A machine-learned model estimated all of the following values to approximate the stated functional; they are not calculations or measurements. Some random noise has been added.

Evaluating the relaxed interfacial work of separation for the platinum (001)/strontium molybdate (112) (scheelite structure) interface with S impurities at 7.4e14 cm⁻² (remark: not checked against measurements) with surrogate r2SCAN gives 0.23 J/m².
What does surrogate HSE06 give for the binding energy Eb for neutral defects (energy released on pairing) of Ta on Si's site next to interstitial H in zinc-blende SiGe (F-43m, an ordered alloy)? 1.8 eV.
Q: What is the surrogate r2SCAN+rVV10 interfacial work of separation for a layer of copper (111) on a substrate of alumina (0001) (corundum structure) with 3.8e14 atoms/cm² of H sandwiched between them (remark: this method failed a lab check: a work of adhesion's change between two substrates)? A: 1.0 J/m².
For a system consisting of one N atom in an interstitial position at the junction of niobium-germanium (A15) and silicon (001) (remark: an idealized interface), the surrogate r2SCAN segregation energy (best interface site versus semiconductor bulk, negative values favour pile-up) is -2.2 eV.
Surrogate r2SCAN | an extra H atom between lattice sites at the interface that SiGe (001) forms with Sc3Si5 (AlB2 type with ordered vacancies) (remark: an idealized interface) | segregation energy (dopant energy at the best interface site minus that inside the semiconductor) | about -0.91 eV
According to surrogate r2SCAN+rVV10, the relaxed separation work (lower of the values for leaving the impurity on the film or on the substrate) for tin (100) in contact with tungsten monoboride (110) (α-MoB structure) across an interface containing C at a dose of 5.4e14 cm^-2 (remark: this method has passed no lab check, and failed one on pairs that react) equals about 1.3 J/m².
The surrogate HSE06 functional places the binding energy for neutral defects (energy cost of separating the pair) for interstitial Zn neighboring Sb-site Bi in zinc blende GaSb at about 0.5 eV.
The entry for a pair made of a single vacancy and the vanadium interstitial in diamond cubic Si records the surrogate HSE06 binding energy (positive if they attract) (between neutral defects) as 3.0 eV.
For the lanthanum dihydride/silicon (111) interface with N on a host lattice site (remark: an idealized interface), the surrogate r2SCAN segregation energy (minimum dopant energy over interface sites minus its energy within the semiconductor) is -0.78 eV.
Note that the surrogate r2SCAN interface segregation energy for the NbCr2/silicon (111) heterointerface hosting vanadium at an interstitial site (remark: an idealized interface) is -3.0 eV.
Checked the surrogate HSE06 full dissociation energy (cost of separating the cluster into a vacancy and individual dopants, all neutral) for a single ZnBi2V defect in diamond cubic Si (Fd-3m) and got 5.4 eV.
System: the alpha-FeSi2/germanium (001) interface with a substitutional C atom (remark: an idealized interface); functional: surrogate r2SCAN; segregation energy (negative when the best interface site is more stable than a site inside the semiconductor): -1.15 eV.
In surrogate HSE06, the binding energy of the complex for neutral defects (positive means attraction) associated with Hf on the Si site complexed with La on the Ge site in zinc-blende SiGe (ordered alloy structure) is about 2.5 eV.
Surrogate r2SCAN relaxed work of adhesion for the cadmium (0001)/Al-terminated aluminum diboride (0001) (aluminium diboride structure) stack with 0.57 ML of B between the layers (remark: not checked against measurements): 0.7 J/m².
As for interstitial Sc next to interstitial Ti in 4H-SiC (P63mc), the association energy (neutral pair from neutral constituents, isolated defects minus complex) with surrogate HSE06 comes out at 1.81 eV.
With exchange and correlation described by surrogate r2SCAN, the interfacial segregation energy for an extra Cl atom between lattice sites at the plane of contact between vanadium digermanide and SiGe (001) (remark: an idealized interface) is -3.88 eV.
